{"compound": "W(110) on C(001) (diamond structure)", "method": "ML-r2SCAN+rVV10", "remark": "this method failed a lab check", "interface separation energy [J/m^2]": 4.58}